crystal; symmetry; system; method; remark; result
WSi2O7; Amm2; -; ML-r2SCAN+rVV10 and HSE06; -; low-frequency dielectric constant 7.1
Ni(111) on CaF2(110) (fluorite structure); -; -; ML-r2SCAN+rVV10 with HSE06 band edges; -; Schottky barrier height for electrons 4.37 eV
As2 Fe1 Ga1 O8; P-1; -; ML-r2SCAN+U, with HSE06's ε∞; -; low-frequency dielectric constant 12.1
Nb8 Ni3 Sc9 Sn12; Cccm; -; ML-r2SCAN; -; formation energy from the elements -0.54 eV/atom
Ag₃₈In₂₅S₃₇ glass; -; -; ML-r2SCAN+rVV10; a learned potential made the glass; mass density (ρ) 6.40 g/cm^3
Nb₃Pt contact to InP(001); -; -; ML-r2SCAN with HSE06 band edges; this method failed a lab check; Schottky barrier height for electrons 0.37 eV
Tl2TiBr6; I4/mmm; (111) surface, from the bulk band edges; ML-r2SCAN+rVV10; -; ionisation energy 6.77 eV
P-6m2 WN(10-10) on I4/mmm Ba4As2O(001); -; -; ML-r2SCAN+rVV10 with HSE06 band edges; this method failed a lab check; Schottky barrier height for electrons 0.68 eV
Al₀.₉₃₇₅Ga₀.₀₆₂₅As₀.₃₁₂₅P₀.₂₅Sb₀.₄₃₇₅/Ge on Ge(110); -; -; ML-HSE06+SOC; this method failed a lab check; conduction band step from Al₀.₉₃₇₅Ga₀.₀₆₂₅As₀.₃₁₂₅P₀.₂₅Sb₀.₄₃₇₅ to Ge 0.24 eV
trigonal MgI₂(0001)/rhombohedral InF₃(11-20) interface; -; -; ML-r2SCAN+rVV10 with HSE06 band edges; -; valence band step from InF₃ to MgI₂ 4.61 eV
cubic SrTe(100)/rhombohedral AlF₃(10-14) interface, coincidence cell 2; -; -; ML-r2SCAN+rVV10 with HSE06 band edges; -; valence band step from AlF₃ to SrTe 6.77 eV
Al1 Pt2 Zn1; P4/mmm; -; ML-r2SCAN+rVV10; -; formation energy from the elements -0.86 eV/atom